{"compound": "Ca2F8PuRb", "space_group": "I4/mmm", "method": "ML-r²SCAN shifted to the HSE06 gap", "photovoltaic efficiency limit of a 0.5 μm film from direct optical transitions [%]": 0.2}
{"compound": "C10H12Cl4CoN2", "space_group": "C2/c", "method": "ML-r²SCAN+rVV10 shifted to the HSE06 gap", "birefringence Δn at 589 nm": 0.186}
{"compound": "InLi3Te4", "space_group": "I-42m", "method": "ML-r²SCAN+rVV10", "density [g/cm³]": 4.34}
{"compound": "La2YRh4Ge3", "space_group": "P-4m2", "method": "ML-r²SCAN", "light transmittance τv of a 10 nm layer [%]": 25.7}